ML-r²SCAN+rVV10 predicts that Ge5H7N3O2 (space group P-1) has a bulk modulus B0 of 18.1 GPa.
ML-r2SCAN predicts that LiYH3 (space group Cmcm) has a bulk modulus B0 of 62 GPa.
ML-r2SCAN gives LaIrAs2 (space group R-3m) a bulk modulus B0 of 119 GPa.
ML-r2SCAN predicts that RbLi7Sn3TeSe9 (space group P1) has a bulk modulus B0 of 21.6 GPa.
ML-r²SCAN+rVV10 gives K2Hf2MnSe6 (space group R3) a bulk modulus B0 of 37.9 GPa.
ML-r2SCAN predicts that HfSnAs (space group P4/nmm) has a bulk modulus B0 of 104 GPa.
ML-r2SCAN gives EuSr3S4 (space group Pm-3n) a bulk modulus B0 of 52 GPa.
ML-r2SCAN predicts that Zr2CoNi (space group P-1) has a bulk modulus B0 of 137 GPa.
ML-r2SCAN predicts that LiBC (space group P-6m2) has a bulk modulus B0 of 160 GPa.
ML-r2SCAN predicts that LuY2In4 (space group I4/mmm) has a bulk modulus B0 of 63 GPa.
ML-r2SCAN gives SrMn2FeN4 (space group Amm2) a bulk modulus B0 of 106 GPa.
ML-r2SCAN gives NbV2W3 (space group C2/m) a bulk modulus B0 of 249 GPa.